Surrogate-model predictions

Formula	Theory	Remark	Work of interfacial separation [J m-2]
orthorhombic scandium monogermanide (001)/cubic gallium arsenide (100) interface	estimated r²SCAN+rVV10	this method failed a lab check: work of separation	1.36
tetragonal PdHg(111)/silicon carbide (100) (F-43m) interface	estimated r²SCAN+rVV10	this method failed a lab check: work of separation	3.8
α-Ta(110)/monoclinic titanium monoxide (20-1) interface	estimated r²SCAN+rVV10	-	3.09
rutile ruthenium dioxide (110)/hexagonal niobium diboride (0001) interface	estimated r²SCAN+rVV10	-	4.8
L12 ScRh₃(110)/tetragonal Ba₂ZrO₄(001) interface	estimated r²SCAN+rVV10	this method failed a lab check: work of separation	1.21
cubic niobium carbide (100)/cubic cadmium fluoride (110) interface	estimated r²SCAN+rVV10	this method failed a lab check: work of separation	1.28
hexagonal Hf₅Si₃(10-10)/monoclinic Sr₂Ru₃O₁₀(10-1) interface	estimated r²SCAN+rVV10	-	6.19
cubic strontium chloride (111)/orthorhombic Sr₃Sn₂O₇(100) interface	estimated r²SCAN+rVV10	-	0.42
cubic Mo₃Ge(110)/orthorhombic calcium chloride (010) interface	estimated r²SCAN+rVV10	this method failed a lab check: work of separation	0.94
orthorhombic zirconium digermanide (001)/cubic scandium antimonide (100) interface	estimated r²SCAN+rVV10	-	1.22
cubic sodium chloride (100)/tetragonal bismuth oxychloride (001) interface	estimated r²SCAN+rVV10	-	0.36
antiperovskite Ti₃InN(111)/cubic cesium fluoride (100) interface	estimated r²SCAN+rVV10	this method failed a lab check: work of separation	0.36
C2/m Ni3Sn4(001) on R-3m KPrS2(10-14)	estimated r²SCAN+rVV10	this method failed a lab check: work of separation	0.72
cubic Laves phase ScNi₂(111)/rhombohedral Pt₃Te₄(0001) interface	estimated r²SCAN+rVV10	-	2.1
tetragonal barium calcium tungstate (110)/tetragonal InGaAs₂(100) [zincblende (110)] interface	estimated r²SCAN+rVV10	-	0.77
cubic TiW(111) [bcc (111)]/α-W(110) interface	estimated r²SCAN+rVV10	-	4.97